Within ML-r2SCAN with HSE06 band edges, F substituting for Te in marcasite-type osmium ditelluride (growth conditions giving the lowest defect formation energy) (remark: further charges may be stable) is found to have a formation energy E_f of the defect with charge 0 for a Fermi level at the top of the valence band of 3.24 eV.
Within ML-r2SCAN with HSE06 band edges, Tb on Y's site in Y5ScN6 (space group C2/m) (in the growth that favours it most) (remark: further charges may be stable) is found to have a formation energy E_f of the defect with charge 0 for a Fermi level at the top of the valence band of 0.09 eV.